Machine-learned estimates follow: all values approximate what the named method would give, and none is a calculation or measurement. Some random noise has been added.

Modelling an extra Pd atom between lattice sites added to a vacancy with one In on neighbouring lattice sites in germanium with ML-predicted HSE06, one finds that the incremental binding energy (separate cluster and interstitial minus the combined complex, all neutral) is 2.7 eV.
The entry for the first-neighbour pair formed by the Na_i defect and the Na interstitial in SiGe, ordered as zinc blende (the real alloy is random) records the ML-predicted HSE06 defect-pair binding energy (all species neutral, positive for attraction) as 0.8 eV.
If you need the total cluster binding energy for a vacant site bordered by one Te and two Zn in substitutional positions in germanium (remark: all defects neutral), ML-predicted HSE06 gives 4.7 eV.
Question: For the C interstitial trapped by a complex of one vacancy and four C on adjoining lattice sites in germanium, what is the neutral-interstitial binding energy in ML-predicted HSE06? Answer: 3.9 eV.
Modelling the defect in Ge made by adding Zr at an interstitial site to the vacancy-centred Ga4V cluster (remark: all defects neutral) with ML-predicted HSE06, one finds that the interstitial trapping energy is 2.28 eV.
System: a pair of adjacent defects in silicon comprising the La_Si substitutional defect and Au substituting for Si; functional: ML-predicted HSE06; pair dissociation energy (energy needed to split the neutral pair into isolated neutral defects): 1.7 eV.
The ML-predicted HSE06 pair binding energy (energy of the isolated neutral defects minus that of the neutral pair) for a complex of one vanadium atom in place of a host Ge atom and a single S atom replacing Ge at nearest-neighbour separation in Ge (Fd-3m) is 1.89 eV.
For silicon containing an extra Ni atom between lattice sites attached to the vacancy-dopant cluster B2V, the incremental binding energy (separate cluster and interstitial minus the combined complex, all neutral) expected from ML-predicted HSE06 is 3.04 eV.
ML-predicted HSE06 puts the neutral complex binding energy for the Zn_Ge substitutional defect with Sn on the Ge sublattice as its nearest neighbour in Ge at 0.0 eV.
The pair stabilization energy (energy saved by combining two neutral defects into a neutral complex) that ML-predicted HSE06 assigns to a defect pair in silicon with one Ti atom in an interstitial position next to a single vanadium atom replacing Si is 1.9 eV.
In the ML-predicted HSE06 description of the nearest-neighbour pair of the Pd_Ge substitutional defect and one Al atom in an interstitial position in germanium, the defect-pair binding energy (all species neutral, positive for attraction) is 2.7 eV.
The value we adopt for the ML-predicted HSE06 interstitial binding energy (relative to the existing neutral cluster and a distant neutral interstitial, positive if bound) of B at an interstitial site attached to the dopant-decorated vacancy As4V in Si is 3.6 eV.
The ML-predicted HSE06 functional places the sequential binding energy (energy with which the preformed neutral cluster holds one further neutral interstitial) for the defect in silicon made by adding H at an interstitial site to a single Te4V defect at 0.3 eV.
